Estimated by a model fitted to DFT

Crystal & Method & Remark & Work of separation W$_{sep}$ [J/m^2] \\
\hline
Sn-ended 211 MAX-structured Ti$_{2}$SnC(0001) covered by Sr(111) & estimated r2SCAN+rVV10 & this method has passed no lab check, and failed one on pairs that react & 1.96 \\
Hf$_{3}$AlN(010) (Cmcm)/YF$_{3}$(010) (Pnma) junction & estimated r2SCAN+rVV10 & this method failed a lab check: work of separation & 1.05 \\
P4/mbm Mo3B2(100) on Fm-3m LiF(100) & estimated r2SCAN+rVV10 & this method failed a lab check: work of separation & 0.9 \\
K$_{2}$O(110) (Fm-3m)/OsSb$_{2}$(110) (Pnnm) junction & estimated r2SCAN+rVV10 & - & 1.17 \\
Zr(10-10) (P6$_{3}$/mmc)/TaON(100) (P2$_{1}$/c) junction & estimated r2SCAN+rVV10 & this method failed a lab check: work of separation & 3.13 \\
TaN(10-10) (P-6m2)/Cs$_{2}$S(100) (Pnma) junction & estimated r2SCAN+rVV10 & this method failed a lab check: work of separation & 0.56 \\
Ir(100) (Fm-3m)/Zr$_{2}$Si(211) (I4/mcm) junction & estimated r2SCAN+rVV10 & - & 5.95 \\
Fm-3m Ir(111) on I-42d AgInSe2(103) & estimated r2SCAN+rVV10 & this method failed a lab check: work of separation & 2.09 \\
Pm-3m TmAu(111) on Fd-3m LiGa(110) & estimated r2SCAN+rVV10 & - & 1.89 \\
Al(100) (Fm-3m)/Ti$_{3}$AlN(110) (Pm-3m) junction & estimated r2SCAN+rVV10 & - & 3.67 \\
CrO$_{2}$(100) (P4$_{2}$/mnm)/Ag(110) (Fm-3m) junction & estimated r2SCAN+rVV10 & - & 1.51 \\
VRh$_{3}$(110) (Pm-3m)/InF$_{3}$(10-14) (R-3c) junction & estimated r2SCAN+rVV10 & this method failed a lab check: work of separation & 2.28 \\